{"formula": "strontium aluminum zirconium sulfide (Sr2AlZrS5)", "sg": "Cmc21", "xc": "ML-r2SCAN", "predicted E_g [eV]": 0.00}
{"formula": "aluminum containing dissolved hydrogen at 400 kelvin", "xc": "ML-r2SCAN", "intergranular segregation free energy [eV]": -0.23}
{"formula": "Mg2AgAu4In intermetallic", "sg": "R-3m", "xc": "ML-r2SCAN", "plasma energy ħω_p [eV]": 7.64}
{"formula": "amorphous As29Ge19Sb7Se45", "xc": "ML-r2SCAN with HSE06's shift", "remark": "a learned potential made the glass; this method failed a lab check", "predicted Tauc gap [eV]": 1.20}
{"formula": "Ca3B6O11F2", "sg": "P21", "xc": "ML-r2SCAN", "modulus of elasticity in shear [GPa]": 67}
{"formula": "Y3Co on amorphous HfO2", "xc": "ML-r2SCAN", "remark": "a learned potential made the glass", "W_sep (unrelaxed) [J/m2]": 3.59}
{"formula": "Nb2O3(SeO3)2", "sg": "P21/c", "case": "Ti_{Nb} center, growth conditions most conducive to defect formation", "xc": "ML-r2SCAN+rVV10 with HSE06 band edges", "remark": "further charges may be stable", "formation energy for E_F in the middle of the band gap [eV]": 0.33}
{"formula": "amorphous Se67Ti30Zr3 oxide", "xc": "ML-r2SCAN", "remark": "a learned potential made the glass", "static dielectric constant ε_0": 14.1}
{"formula": "Nb31Cu intermetallic", "sg": "Fm-3m", "case": "(111) surface plane", "xc": "ML-r2SCAN", "surface energy σ [J/m2]": 2.37}
{"formula": "sodium yttrium hafnium sulfide (Na3Y3HfS8)", "sg": "R-3m", "case": "Ni_{Na} center, growth conditions most conducive to defect formation", "xc": "ML-r2SCAN+rVV10 with HSE06 band edges", "remark": "further charges may be stable", "formation energy for E_F in the middle of the band gap [eV]": 0.82}
{"formula": "magnesium zirconium nitride (MgZrN2)", "sg": "P3m1", "xc": "ML-HSE06 with spin-orbit coupling where it matters, over all directions", "electron band mass [m_0]": 0.84}
{"formula": "potassium sodium lithium chloride (K12Na3LiCl16)", "sg": "Cc", "xc": "ML-r2SCAN+rVV10", "enthalpy of formation [eV per atom]": -2.21}
{"formula": "La2AgSn3 intermetallic", "sg": "Fmmm", "xc": "ML-r2SCAN", "compression modulus [GPa]": 63}
{"formula": "lanthanum manganese tin oxide (La2MnSnO6)", "sg": "Imm2", "xc": "ML-r2SCAN+U and HSE06", "electronic dielectric constant": 4.17}
{"formula": "UPtMg5 intermetallic", "sg": "P4/mmm", "xc": "ML-r2SCAN", "compression modulus [GPa]": 59}
{"formula": "radium magnesium arsenide (RaMg2As2)", "sg": "P-3m1", "case": "temperature: 300", "xc": "ML-r2SCAN+rVV10", "lattice contribution to the thermal conductivity at 300 K (directional average, single isotope per element, r2SCAN + BTE) [W/(m·K)]": 5.8}
{"formula": "FeBi intermetallic", "sg": "P63/mmc", "case": "(11-20) surface plane", "xc": "ML-r2SCAN", "surface energy σ [J/m2]": 0.58}
{"formula": "Ba24BiTe7(BO3)8", "sg": "P-3m1", "xc": "ML-DD-r2SCANH with spin-orbit coupling", "predicted E_g [eV]": 1.66}
{"formula": "MgCu2-type ZrW2(110)/trigonal SrMg2As2(0001) Schottky contact", "xc": "ML-r2SCAN+rVV10 with HSE06 band edges", "remark": "this method failed a lab check", "n-type barrier height [eV]": 0.44}
{"formula": "orthorhombic AlInN2(100) [wurtzite (11-20)] covered by cubic CdTe(111)B", "xc": "ML-r2SCAN+rVV10", "remark": "this method failed a lab check", "work of separation W_sep [J/m2]": 1.10}
{"formula": "NaPrP2S6", "sg": "P21/c", "case": "C_{P} center, growth conditions most conducive to defect formation", "xc": "ML-r2SCAN+rVV10 with HSE06 band edges", "remark": "further charges may be stable", "formation energy for E_F in the middle of the band gap [eV]": 1.39}
{"formula": "TiN/GaN(000-1) metal-semiconductor junction", "xc": "ML-r2SCAN", "areal energy density of the interface [J/m2]": 1.13}
{"formula": "Mg4Sc2Ga2Se5S5", "sg": "Cmc21", "case": "at T = 300 K", "xc": "ML-r2SCAN+rVV10", "isotopically pure κ_ph [W/(m·K)]": 3.9}
{"formula": "lanthanum chloride (LaCl3)", "sg": "P-3c1", "case": "(0001) surface plane, from the bulk band edges", "xc": "ML-HSE06", "E_vac − E_VBM [eV]": 8.95}